Machine-learning estimates, not calculations

- hexagonal Zn(0001) grown on tetragonal InBi(102): ML-r²SCAN+rVV10 ideal work of separation 0.7 J m⁻²
- rhombohedral IrF3(01-12) grown on orthorhombic FeP2(010): ML-r²SCAN+rVV10 ideal work of separation 2.4 J m⁻²
- β-Ta2N(11-2-1) grown on TaN(11-20) (P-62m): ML-r²SCAN+rVV10 ideal work of separation 4.1 J m⁻²
- P6/mmm NbB2(11-20) on P63mc ZnO(11-20): ML-r²SCAN+rVV10 (remark: this method failed a lab check: work of separation) ideal work of separation 2.5 J m⁻²